compound; symmetry; case; functional; γ_surf [J/m²]
LiSnSe2; R-3m; (10-17) surface; ML-r2SCAN+rVV10; 0.40